Estimated by a model fitted to DFT

Within surrogate hybrid DFT (HSE06), Pd migration by the interstitial mechanism in HfO2 in P21/c (monoclinic, charge 0) is found to have a migration barrier of 2.32 eV.